Approximate values: calculated results with some random noise added.

Note that the approximate r2SCAN+rVV10 with HSE06 band edges conduction offset (film less substrate) for the tetragonal KAgO(110)/trigonal PtS₂(0001) interface is 1.67 eV.
Checked the approximate HSE06 binding energy (positive if they attract) (Ca_La(-1) + v_La(-3) → Ca_La–v_La(-4)) for Ca on La's site next to a vacancy of La in rhombohedral LaAlO3 (R-3c) (remark: Ca_La–v_La(-4) may not be converged) and got -0.45 eV.
Entry for Li in an interfacial interstitial site of the Si₀.₅Ge₀.₅/Si(001) heterostructure (1.69×10¹⁴/cm²) (remark: the alloy is an ordered stand-in): approximate HSE06 segregation energy (from the interior of Si) = about -0.07 eV.
Approximate HSE06 (VASP, on a learned potential's structure, coarse mesh) | the Rh Σ5(210) grain boundary co-doped with one B atom in void 1 and one P atom in place of Rh at the roomy site | segregation energy per defect | -1.39 eV
